A fitted model's guesses for materials that may not exist (not calculations):

* Be$_{2}$Mn$_{2}$O$_{7}$ (Fd-3m): ML-SCAN largest atomic moment 2.27 μB
* Y12Co6Pb (Im-3): ML-DFT-r2SCAN transverse sound speed 2.39 km/s
* ZnGeSeO$_{6}$ (P312): ML-DFT-r2SCAN size of hydrostatic d 0.00 pC/N
* Hf$_{2}$WAl$_{3}$ (R-3m): ML-DFT-r2SCAN mean interband ε2 from 800 to 2500 nm 34.1